Estimates for ideal, clean interfaces

| formula | theory | remark | work of separation [J/m²] |
|---|---|---|---|
| Pm-3m AuZn(100) on P2/c InTaO4(010) | surrogate r²SCAN+rVV10 | this method failed a lab check: work of separation | 1.63 |
| cubic V<sub>3</sub>Si(100)/tetragonal Ba<sub>2</sub>ZrO<sub>4</sub>(001) | surrogate r²SCAN+rVV10 | this method failed a lab check: work of separation | 1.57 |